Estimates, from a fitted model

For each compound: ML-estimated band gap energy [electron volts]; ML-estimated thermal conductivity [W m⁻¹ K⁻¹]; ML-estimated volume per atom [Å^3]
barium calcium hafnium sulfide (Ba0.02Ca1.98HfS4) (Cmmm, orthorhombic), 2.59, 2.07, 24.1
Ca0.1Be2.9N2, 3.92, 15.4, 7.28
Ga0.94Al0.06N, 3.45, 43.6, 11.46
RbSbAg2S3, 2.14, 0.295, 25.8
Tb7In4SbO18, 4.11, 2.13, 13.95
AlFeCCl4O, 3.48, 1.71, 23.7
As3Pt, 0.55, 9.7, 19.39
InAs0.9Ge0.1, 0.44, 5.7, 27.7
BaSe3Zr (Pnma, orthorhombic), 1.14, 0.87, 27.6
silver bismuth bromide (AgBi2Br7), 2.32, 0.295, 32.2
cesium cadmium sulfide (Cs6CdS4), 2.99, 0.57, 37.8
Sn0.5Ge1.5Sb2Te2Se3, 0.69, 0.491, 27.5
GeSe4Zn3, 2.08, 2.08, 23.6
RbCu0.94Ni0.06ZrSe3 (Cmcm, orthorhombic), 0.84, 0.82, 25.0
antimony sulfochloride (SbSCl) (Pnma, orthorhombic), 2.29, 1.28, 25.1
O3AlSe, 5.36, 4.05, 11.72
BeAl1.98Sb0.02O4, 8.41, 28.2, 8.17
strontium ytterbium cobalt oxide (SrYb2CoO5), 2.92, 2.91, 12.65
Bi1.79Sb0.21Te3, 0.17, 1.22, 33.5
lanthanum indium bismuth sulfide (La4InBiS9), 1.81, 0.70, 24.6
Sr3NaSb0.02Ta0.98O6, 4.47, 1.52, 14.65
Co3Se2Br2, 1.98, 2.48, 22.2
AgSr2FeCl2O3, 1.95, 2.16, 17.17
Ga5Sb3OsSe5, 1.18, 1.66, 25.1